Output of a DFT surrogate for real and hypothetical materials (not calculations):

BaMgPd2 [R-3m], (01-12) surface by ML-r²SCAN → work function 2.81 eV